Surrogate-model predictions

monoclinic HfO₂, complex formed by a N interstitial and a Ca substitutional on Hf by ML-HSE06 (remark: shallow levels aren't counted) => (0/-1) charge transition level above the VBM 2.5 eV
4H-SiC, complex formed by a Mo substitutional on Si and a Mg substitutional on Si by ML-HSE06 => pair binding energy (isolated defects minus complex) for neutral defects 2.47 eV